Estimated by a model fitted to DFT

* Pmn21 Cu2MgSiS4 (010)/P-3m1 Li2CeP2 (0001) interface: estimated r2SCAN+rVV10 work of separation 0.45 J/m2